Machine-learning estimates, not calculations

crystal; theory; remark; result
Pm-3m HfRu(111) on Cmcm HfTe5(010); estimated r2SCAN+rVV10; -; ideal work of separation (W_sep) 2.1 J m-2
Pt(001) on SrMoO4(001) (scheelite structure); estimated r2SCAN+rVV10; this method failed a lab check: a work of adhesion's change between two substrates; separation work 0.82 J m-2
K(110)/MoO₂(1̄01) (tugarinovite type); estimated r2SCAN+rVV10; this method has passed no lab check, and failed one on pairs that react; separation work 1.36 J m-2
β-Ta₂N(0001) on grossite CaAl₄O₇(100); estimated r2SCAN+rVV10; this method failed a lab check: work of separation; ideal work of separation (W_sep) 2.19 J m-2
orthorhombic Ag₂SiO₃(001) on tetragonal AgYTe₂(100); estimated r2SCAN+rVV10; -; ideal work of separation (W_sep) 1.95 J m-2
Mo(110)/SnO2-terminated BaSnO₃(001) (cubic perovskite type); estimated r2SCAN+rVV10; this method failed a lab check: a work of adhesion's change between two substrates; separation work 2.49 J m-2
Cu(001)/HfO₂(001) (baddeleyite structure); estimated r2SCAN+rVV10; this method failed a lab check: a work of adhesion's change between two substrates; separation work 1.28 J m-2
Pnma CuSbS2(100) on C2/m AlNbO4(20-1); estimated r2SCAN+rVV10; -; ideal work of separation (W_sep) 0.48 J m-2
cubic CoSi(100) on cubic K₂O(110); estimated r2SCAN+rVV10; this method failed a lab check: work of separation; ideal work of separation (W_sep) 1.27 J m-2
cubic Xe(111) on hexagonal MoS₂(0001); estimated r2SCAN+rVV10; -; ideal work of separation (W_sep) 0.15 J m-2
Pa-3 PtP2(100) on F-43m GaAs(110); estimated r2SCAN+rVV10; -; ideal work of separation (W_sep) 1.45 J m-2
Cmcm ZrSi(010) on Fm-3m Au(100); estimated r2SCAN+rVV10; -; ideal work of separation (W_sep) 2.8 J m-2
cubic RuAl(110) on tetragonal Sr₄P₂O(101); estimated r2SCAN+rVV10; this method failed a lab check: work of separation; ideal work of separation (W_sep) 1.58 J m-2
orthorhombic YGe(010) on orthorhombic SrZrO₃(001); estimated r2SCAN+rVV10; this method failed a lab check: work of separation; ideal work of separation (W_sep) 1.37 J m-2
hexagonal Mg(0001) on CsCl-type HoRh(111); estimated r2SCAN+rVV10; -; ideal work of separation (W_sep) 2.28 J m-2
cubic Rb₂S(110) on tetragonal NiF₂(100); estimated r2SCAN+rVV10; -; ideal work of separation (W_sep) 0.72 J m-2